Surrogate-model predictions

We ran ML-predicted r²SCAN+rVV10 on Bi(0001) deposited on B-terminated VB2(0001) (remark: this method has passed no lab check, and failed one on pairs that react) and found that its work of separation W_sep is 0.9 J/m². We ran ML-predicted r²SCAN+rVV10 on TaN(11-20) [P-62m] on top of tetragonal Ba2SnO4(001) (remark: this method failed a lab check: work of separation) and found that its work of separation W_sep is 0.63 J/m². When orthorhombic Sr2Ta2O7(010) on top of PuBr3-type DyCl3(010) is calculated with ML-predicted r²SCAN+rVV10, the work of separation W_sep is 0.33 J/m². We ran ML-predicted r²SCAN+rVV10 on Fm-3m LaMg3(110) on Cmcm ZrGe2(010) and found that its work of separation W_sep is 2.58 J/m². We ran ML-predicted r²SCAN+rVV10 on Pm-3m KHgF3(100) on Immm Na2PtO2(010) and found that its work of separation W_sep is 1.94 J/m². We ran ML-predicted r²SCAN+rVV10 on monoclinic HfS3(001) on top of high-temperature hexagonal BaAl2O4(0001) and found that its work of separation W_sep is 0.39 J/m². We ran ML-predicted r²SCAN+rVV10 on triclinic Ca2V2O7(100) on top of trigonal CdAs2O6(10-10) and found that its work of separation W_sep is 0.83 J/m². We ran ML-predicted r²SCAN+rVV10 on CuPd(110) deposited on TaN-terminated ε-TaN-type TaN(0001) (remark: this method has passed no lab check, and failed one on pairs that react) and found that its work of separation W_sep is 2.33 J/m².